Properties predicted by machine learning for known or invented materials (not calculations).

Calculations on a-NbSiSeS (atomic ratio Nb:Si:Se:S = 16:47:26:11) with ML-r2SCAN+rVV10 (remark: a learned potential made the glass) yield a formation energy E<sub>f</sub> of -0.31 eV/atom. Calculations on Pm-3m ScPt(111) on R-3c Al2O3(0001) with ML-r2SCAN+rVV10 (remark: this method failed a lab check) yield an interface separation energy of 2.26 J m-2. With ML-HSE06, we obtain for NiMn<sub>5</sub>S<sub>8</sub> (F-43m) a predicted energy band gap of 0.00 eV. Calculations on amorphous Si77Y16Ba7 oxynitride with 40% N with ML-r2SCAN+rVV10 (remark: a learned potential made the glass) yield a modulus of elasticity in tension of 115 GPa. With ML-r2SCAN, we obtain for Y<sub>31</sub>InGa<sub>21</sub>Ag<sub>7</sub>Pt<sub>8</sub> (R3m) an enthalpy of formation of -0.80 eV/atom. Calculations on a Sr<sub>4</sub>Ca<sub>2</sub>La<sub>4</sub>Te<sub>3</sub>Rh<sub>3</sub>(001) slab (P4/nmm) with ML-r2SCAN+rVV10 yield an E<sub>vac</sub> − E<sub>F</sub> of 2.56 eV. Calculations on the interface between crystalline ReTaC<sub>2</sub> and a-ZrO<sub>2</sub> with ML-r2SCAN (remark: a learned potential made the glass) yield an unrelaxed work of adhesion of 1.98 J m-2. With ML-r2SCAN, we obtain for the (110) surface of La3Al5O12 (Ia-3d) a specific surface energy of 1.66 J m-2. With ML-r2SCAN, we obtain for a-Si–Y–Ti–O–N (26.6 at.% Si, 8.1 at.% Y, 2.2 at.% Ti, 49.1 at.% O and 13.9 at.% N) (remark: a learned potential made the glass) an energy of formation of -2.66 eV/atom. Calculations on Ba<sub>9</sub>Ag<sub>15</sub>AsSe<sub>14</sub>S (P-1) with ML-r2SCAN+rVV10 yield a shear modulus G of 19.7 GPa. Calculations on Mg2Sc2O5 (Cmce) with ML-HSE06 yield a predicted energy band gap of 5.24 eV. With ML-HSE06, we obtain for Te on the Sb site in BaSbO<sub>2</sub>Cl (Cmcm) (remark: further charges may be stable) a (1+/0) level relative to the valence band maximum of 2.76 eV. With ML-r2SCAN+rVV10 with HSE06 band edges, we obtain for cadmium (0001) deposited on X1 oxyorthosilicate-structured lanthanum oxyorthosilicate (100) an n-SBH of 2.55 eV. With ML-r2SCAN+rVV10 with HSE06 band edges, we obtain for monolayer MoSe2 on Ti(11-20) (remark: this method failed a lab check) an n-SBH of 1.02 eV. With ML-r2SCAN+rVV10, we obtain for silica (101) (I-42d) grown on trigonal zirconium ditelluride (0001) (remark: this method failed a lab check) an interface separation energy of 0.67 J m-2. With ML-r2SCAN, we obtain for Np<sub>2</sub>O<sub>5</sub> (P2<sub>1</sub>/c) (remark: without LO-TO splitting) an ω<sub>max</sub>(Γ) of 734 cm^-1. With ML-r2SCAN, we obtain for a dilute Ta impurity in Ge (I4<sub>1</sub>/amd) an enthalpy of solution from the pure element of 1.38 eV. With ML-r2SCAN+rVV10 with HSE06 band edges, we obtain for Na on the Hg site in HgCd<sub>2</sub>Te<sub>2</sub>Se (Cmc2<sub>1</sub>) (remark: further charges may be stable) an acceptor ionization energy (0/1-) of 0.01 eV. With ML-r2SCANh, we obtain for a neutral Zr vacancy defect in ZrSi<sub>4</sub>S<sub>13</sub> (P2<sub>1</sub>/c) (Zr-rich) a formation enthalpy of 7.64 eV. Calculations on amorphous Hf88Lu12 oxide with ML-r2SCAN+rVV10 (remark: a learned potential made the glass) yield a volumetric mass density of 9.49 g/cm³. Calculations on Rb2AcF5 (Cmcm) with ML-r2SCAN yield an effective mass (holes) of 8.0 m0. Calculations on the interface between AuLa and a-SiO<sub>2</sub> with ML-r2SCAN (remark: a learned potential made the glass; this method failed a lab check) yield an eWF of 3.18 eV. With ML-r2SCAN, we obtain for the (10-12) surface of RaS (P63/mmc) a specific surface energy of 0.54 J m-2. With ML-r2SCAN+rVV10, we obtain for a-Zr<sub>28.3</sub>Si<sub>5</sub>O<sub>66.7</sub> (remark: a learned potential made the glass) a modulus of elasticity in tension of 128 GPa.